Q: What does ML-r2SCAN+rVV10 give for Ag6Te5Se2O9 [R-3m]?
A: The shear modulus G is 13 GPa.